Machine-learning estimates, not calculations

We ran ML-predicted r²SCAN+rVV10 on cubic LaPb3 (110)/body-centered cubic Mo (100) and found that its interface separation energy is 2.84 J m⁻².